Surrogate-model predictions

crystal, system, theory, migration energy [eV]
ZrO2, "interstitial S with charge 0, monoclinic", ML-HSE06, 1.68